Calculated results with some random noise added

crystal  symmetry  case  method  result
3C-carborundum  -  carbon-nitrogen pair (C_Si–N_C)  approximate HSE06  (+/0) thermodynamic transition level below the conduction band edge 0.45 eV
cubic Y2O3  Ia-3  Hf on Y's site next to a vacancy of O  approximate HSE06  (2+/+) thermodynamic transition level below the conduction band edge 1.34 eV